Surrogate-model predictions

| Formula | Functional | Remark | W_sep [J m-2] |
|---|---|---|---|
| monoclinic Cu2SiSe3(010)/orthorhombic Gd3NbO7(100) interface | ML-r2SCAN+rVV10 | - | 1.3 |
| cubic ZnTe(111)B/cubic CuI(111)B interface | ML-r2SCAN+rVV10 | - | 0.3 |
| tetragonal WB(001)/CsCl-type TbMg(110) interface | ML-r2SCAN+rVV10 | - | 3.18 |
| orthorhombic HfSi(210)/β-Co(110) interface | ML-r2SCAN+rVV10 | - | 4 |
| hexagonal V2AlC(0001)/hexagonal MoN(11-20) interface | ML-r2SCAN+rVV10 | - | 5.17 |
| orthorhombic CuSe2(101)/orthorhombic Ag3Sn(001) interface | ML-r2SCAN+rVV10 | - | 0.87 |
| tetragonal TaAs(103)/tetragonal MnPd(110) interface | ML-r2SCAN+rVV10 | - | 2.66 |
| D8m W5Si3(101)/monoclinic Pd5B2(100) interface | ML-r2SCAN+rVV10 | - | 4.1 |
| CaCu5-type YCo5(10-10)/cubic GaP(100) interface | ML-r2SCAN+rVV10 | this method failed a lab check: work of separation | 3.32 |
| Fm-3m Pt(100) on Pm-3m ScAl3(110) | ML-r2SCAN+rVV10 | - | 5.52 |
| cubic YMg(100)/tetragonal NdOBr(001) interface | ML-r2SCAN+rVV10 | this method failed a lab check: work of separation | 0.64 |
| hexagonal Ru(10-10)/monoclinic BiSe2(10-1) interface | ML-r2SCAN+rVV10 | this method failed a lab check: work of separation | 2.92 |
| α-W(110)/orthorhombic SrSnO3(010) interface | ML-r2SCAN+rVV10 | this method failed a lab check: work of separation | 3.01 |
| cubic LiCl(100)/orthorhombic SiS2(010) interface | ML-r2SCAN+rVV10 | - | 0.16 |
| hexagonal TaSi2(10-10)/monoclinic V2O5(001) interface | ML-r2SCAN+rVV10 | this method failed a lab check: work of separation | 2.65 |
| Mo-ended MoB2(0001) covered by TiN(001) | ML-r2SCAN+rVV10 | this method has passed no lab check, and failed one on pairs that react | 2.76 |